# Output of a DFT surrogate (not simulated directly)

formula; theory; remark; Schottky barrier to the conduction band [eV]
tetragonal MoSi2(110)/tetragonal SrMoO4(001) stack; ML-r²SCAN+rVV10 with HSE06 band edges; this method failed a lab check; 0.7
cubic HfC(100)/cubic CdSe(110) stack; ML-r²SCAN+rVV10 with HSE06 band edges; this method failed a lab check; 0.1
cubic MgPd(110)/tetragonal ZnSnAs2(101) stack, fit 2; ML-r²SCAN+rVV10 with HSE06 band edges; this method failed a lab check; 0.3
cubic ScPt3(100)/cubic AlAs(110) stack; ML-r²SCAN+rVV10 with HSE06 band edges; this method failed a lab check; 0.9
orthorhombic ZrSi(111)/tetragonal TeO2(100) stack; ML-r²SCAN+rVV10 with HSE06 band edges; this method failed a lab check; 1.6
cubic ZrN(100)/M-LiTa3O8(010) stack; ML-r²SCAN+rVV10 with HSE06 band edges; this method failed a lab check; 0.4
hexagonal C(0001)/chalcopyrite CuAlTe2(110) stack; ML-r²SCAN+rVV10 with HSE06 band edges; this method failed a lab check; 1.2
fcc Pt(110)/tetragonal CuAlS2(101) stack; ML-r²SCAN+rVV10 with HSE06 band edges; this method failed a lab check; 2.1
cubic ScPt3(100)/tetragonal Sr4As2O(101) stack, fit 3; ML-r²SCAN+rVV10 with HSE06 band edges; this method failed a lab check; 0.6
I4/mmm ZrAl3(001) on Pa-3 PtP2(100); ML-r²SCAN+rVV10 with HSE06 band edges; this method failed a lab check; 1.0
P21/m MoTe2(001) on Pnnm FeSe2(010); ML-r²SCAN+rVV10 with HSE06 band edges; this method failed a lab check; 1.2
I4/mcm Hf2Si(101) on Pm-3m BaSnO3(100), fit 2; ML-r²SCAN+rVV10 with HSE06 band edges; this method failed a lab check; -0.7
monoclinic MoO2(010)/tetragonal SrHCl(001) stack; ML-r²SCAN+rVV10 with HSE06 band edges; this method failed a lab check; 3.8
face-centered cubic Ag(111)/monoclinic Ba3As14(010) stack; ML-r²SCAN+rVV10 with HSE06 band edges; this method failed a lab check; 0.7
hexagonal Ta2AlC(0001)/tetragonal BiOF(001) stack; ML-r²SCAN+rVV10 with HSE06 band edges; this method failed a lab check; 0.7
bcc Nb(110)/delafossite CuCrO2(1-102) stack; ML-r²SCAN+rVV10 with HSE06 band edges; this method failed a lab check; 1.5
trigonal Ti3O(0001)/tetragonal HgCdTe2(100) [zincblende (110)] stack; ML-r²SCAN+rVV10 with HSE06 band edges; this method failed a lab check; -0.6
pyrite-type PdSb2(100)/orthorhombic YF3(010) stack; ML-r²SCAN+rVV10 with HSE06 band edges; this method failed a lab check; 4.2
tetragonal TiAl3(112)/orthorhombic Sr2Nb2O7(010) stack; ML-r²SCAN+rVV10 with HSE06 band edges; this method failed a lab check; 0.0
trigonal TiSe2(0001)/orthorhombic GeS(100) stack; ML-r²SCAN+rVV10 with HSE06 band edges; this method failed a lab check; 1.6
hexagonal V2AlC(0001)/cubic Cs2PtCl6(111) stack, fit 2; ML-r²SCAN+rVV10 with HSE06 band edges; this method failed a lab check; 0.8
tetragonal TiAl(101)/monoclinic PrCuS2(011) stack; ML-r²SCAN+rVV10 with HSE06 band edges; "this method failed a lab check; 4f levels left out"; 0.7
Pm-3m ScAl3(100) on Cmcm CaPtO3(011); ML-r²SCAN+rVV10 with HSE06 band edges; this method failed a lab check; 1.5
orthorhombic Pd3Te2(010)/cubic PbS(100) stack; ML-r²SCAN+rVV10 with HSE06 band edges; this method failed a lab check; 0.1
tetragonal TaP(001)/hexagonal AlN(10-10) stack; ML-r²SCAN+rVV10 with HSE06 band edges; this method failed a lab check; 2.5
cubic HfRu(100)/cubic CaS(100) stack; ML-r²SCAN+rVV10 with HSE06 band edges; this method failed a lab check; 0.5
cubic Ir(100)/trigonal MgO2H2(0001) stack; ML-r²SCAN+rVV10 with HSE06 band edges; this method failed a lab check; 5.2
cubic CoSi2(110)/Ruddlesden-Popper Ca3Ti2O7(100) stack; ML-r²SCAN+rVV10 with HSE06 band edges; this method failed a lab check; 0.5
Cmcm HfGe2(001) on Cmcm Gd3NbO7(111), fit 2; ML-r²SCAN+rVV10 with HSE06 band edges; "this method failed a lab check; 4f levels left out"; 0.8
C2/m Pt3Si(10-1) on Pmc21 AlGaN2(100) [wurtzite (11-20)], fit 4; ML-r²SCAN+rVV10 with HSE06 band edges; this method failed a lab check; 2.3
P63/mmc Mg(0001) on F-43m AlSb(111)A, fit 2; ML-r²SCAN+rVV10 with HSE06 band edges; this method failed a lab check; 0.9
α-Al(111)/β-Mg2Si(111) stack; ML-r²SCAN+rVV10 with HSE06 band edges; this method failed a lab check; 0.1